According to ML-DFT-r2SCAN, the neutral point defect Va_{O} in La2O7Pt2 [Fd-3m] (at the O-rich extreme) has an energy of formation of 2.91 eV.
According to ML-DFT-r2SCAN, a neutral Se vacancy in Mn2HfSe4 [P4122] (Se-rich) has an energy of formation of 3.30 eV.
At the ML-DFT-r2SCAN level, the neutral point defect Va_{O} in IrMgO6Y2 [P21/c] (at the O-rich extreme) shows an energy of formation of 4.24 eV.
At the ML-DFT-r2SCAN level, the neutral point defect Va_{Te} in Hf2O6Te [P21/c] (at the Te-rich extreme) shows an energy of formation of 5.39 eV.
At the ML-DFT-HSE06 level, the neutral point defect Va_{O} in Ca3In2O26Sb3Ta5 [P-1] (at the O-rich extreme) shows an energy of formation of 3.16 eV.
At the ML-DFT-r2SCAN level, the neutral point defect Va_{O} in CaHfMgO4 [P4122] (at the O-rich extreme) shows an energy of formation of 6.95 eV.
According to ML-DFT-r2SCAN, the neutral point defect Va_{Tb} in B2C2Tb [P4/mbm] (at the Tb-rich extreme) has an energy of formation of 3.55 eV.
At the ML-DFT-r2SCAN level, the neutral point defect Va_{Te} in AsCoCu3Te8Ti2 [I-42m] (at the Te-rich extreme) shows an energy of formation of 1.38 eV.
At the ML-DFT-r2SCAN level, the neutral point defect Va_{Ir} in AlIrZr [Cmcm] (at the Ir-rich extreme) shows an energy of formation of 3.43 eV.
At the ML-DFT-r2SCAN level, a neutral O vacancy in Ag4Sb4O13 [F-43m] (O-rich) shows an energy of formation of 0.42 eV.
At the ML-r2SCAN+rVV10 level, the neutral point defect Va_{S} in PbSSc3 [Cmcm] (at the S-rich extreme) shows an energy of formation of 5.09 eV.
According to ML-DFT-r2SCAN, the neutral point defect Va_{O} in K2Li4O11Pb2Zr2 [P-3] (at the O-rich extreme) has an energy of formation of 2.54 eV.
At the ML-r2SCAN+U level, the neutral point defect Va_{O} in O13Sr2Ti6 [C2/m] (at the O-rich extreme) shows an energy of formation of 5.82 eV.
At the ML-DFT-r2SCAN level, the neutral point defect Va_{Ta} in SbTa [P6/mmm] (at the Ta-rich extreme) shows an energy of formation of 1.35 eV.
At the ML-r2SCAN+U level, the neutral point defect Va_{Mn} in Mn11O21Ta4 [P-3c1] (at the Mn-rich extreme) shows an energy of formation of 3.14 eV.
According to ML-DFT-r2SCAN, the neutral point defect Va_{Ge} in Au2CdGePtSr2 [I4/mmm] (at the Ge-rich extreme) has an energy of formation of 1.50 eV.
At the ML-DFT-r2SCAN level, the neutral point defect Va_{O} in MnNiO6Sc2 [P21/c] (at the O-rich extreme) shows an energy of formation of 3.84 eV.
According to ML-DFT-r2SCAN, the neutral point defect Va_{Ba} in Ba2O4Sn [I4/mmm] (at the Ba-rich extreme) has an energy of formation of 9.16 eV.
At the ML-DFT-r2SCAN level, the neutral point defect Va_{Mn} in Mn4Sn3 [Cmcm] (at the Mn-rich extreme) shows an energy of formation of 0.46 eV.
At the ML-DFT-r2SCAN level, the neutral point defect Va_{Si} in MgMnSi [Pnma] (at the Si-rich extreme) shows an energy of formation of 2.21 eV.
At the ML-DFT-r2SCAN level, the neutral point defect Va_{Sb} in Ga3O14SbSi2Sr3 [P321] (at the Sb-rich extreme) shows an energy of formation of 11.70 eV.
At the ML-DFT-r2SCAN level, the neutral point defect Va_{C} in C7Ga8Zr [R-3m] (at the C-rich extreme) shows an energy of formation of -0.29 eV.
According to ML-r2SCAN+rVV10, the neutral point defect Va_{In} in ordered In0.875Al0.125Sb [F-43m] (at the In-rich extreme) has an energy of formation of 2.49 eV.
According to ML-r2SCAN+rVV10, the neutral point defect Va_{Li} in CuLi2S4Sn [I-42m] (at the Li-rich extreme) has an energy of formation of 3.55 eV.
According to ML-DFT-r2SCAN, a neutral O vacancy in InTaO4 [C2/c] (O-rich) has an energy of formation of 4.81 eV.
At the ML-DFT-r2SCAN level, the neutral point defect Va_{Co} in Co3O7Ti2 [Cmc21] (at the Co-rich extreme) shows an energy of formation of 2.66 eV.
According to ML-DFT-r2SCAN, the neutral point defect Va_{Ba} in AuBaIn [Pnma] (at the Ba-rich extreme) has an energy of formation of 2.31 eV.
According to ML-DFT-r2SCAN, a neutral Sr vacancy in Sr3Al2Si2 [Immm] (Sr-rich) has an energy of formation of 2.38 eV.
According to ML-DFT-r2SCAN, a neutral C vacancy in Sc4CBiSb [Cmcm] (C-rich) has an energy of formation of 1.93 eV.
At the ML-DFT-r2SCAN level, the neutral point defect Va_{C} in H33C20S2N11 [C2221] (at the C-rich extreme) shows an energy of formation of 0.06 eV.
According to ML-r2SCAN+rVV10, the neutral point defect Va_{Te} in Ag2HgSSnTe3 [Cm] (at the Te-rich extreme) has an energy of formation of 1.25 eV.
At the ML-DFT-r2SCAN level, a neutral Ba vacancy in BaCr2SnS5 [C2/m] (Ba-rich) shows an energy of formation of 5.42 eV.